Surrogate-model predictions

Formula & System & Functional & Remark & Result \\
\hline
monoclinic HfO2 & Ag_Hf-Be_i complex & ML-estimated HSE06 & shallow levels aren't counted & location of ε(-1/-3) above the valence band edge 5.19 eV \\
wurtzite ZnO & C on Zn's site next to interstitial Cu & estimated HSE06 & shallow levels aren't counted & +4/+3 ionization level above the VBM 0.31 eV \\
silicon & Ag at a site normally held by Si in the first coordination shell of Cu at an interstitial site & ML-HSE06 & shallow levels aren't counted & E(+1/0) − E_VBM 0.41 eV \\
3C-SiC & nearest-neighbour configuration of one C atom in place of a host Si atom and one Cl atom in place of a host C atom & ML-predicted HSE06 & shallow levels aren't counted & thermodynamic +2/+1 level above the valence band 1.52 eV \\